A fitted model's guesses for materials that may not exist (not simulated directly)

We ran ML-DFT-HSE06 on a (10-1)-oriented surface of CaSb10O10Se6 in C2/c (from the bulk band edges) and found that its valence band maximum below the vacuum level is 5.26 eV.
When Li2Mn(CO3)(PO4) in P21/m is calculated with ML-r2SCAN+U, the effective mass of holes is 4.9 m₀.
When CsRbPbSi in I41/a is calculated with ML-DFT-r2SCAN, the bulk modulus B_0 is 12.8 GPa.
When a (111)-oriented surface of Th3Ge2 in P4/mbm is calculated with ML-DFT-r2SCAN, the work function φ is 3.39 eV.
We ran ML-r2SCAN+rVV10 on Ag2BaS2(0001) (P-3m1) with an YAlO3(001) (Pnma) overlayer (remark: this method failed a lab check) and found that its ideal work of separation is 0.75 J m-2.
We ran ML-r2SCAN+rVV10 on Pd(001) on Mg-terminated MgB2(0001) (aluminium diboride type) (remark: this method failed a lab check) and found that its ideal work of separation is 4.23 J m-2.
We ran ML-r2SCAN+rVV10 on SnO2-Ga2O3-In2O3 glass (molar ratio 90.7:6.6:2.7) (remark: a learned potential made the glass) and found that its ΔE_f is -1.76 eV atom⁻¹.
When V2B5 in P6/mmm is calculated with ML-DFT-r2SCAN, the estimated bandgap energy is 0.00 eV.